Output of a DFT surrogate for possibly hypothetical materials (not simulated directly):

ML-DFT-r2SCAN predicts that an amorphous SiO2/HfO2 gate stack with 50% Tc–50% Ti oxide dipole layer (remark: a learned potential made the glass; this method failed a lab check; the HfO2 is largely crystalline) has a Vth change of -0.215 V.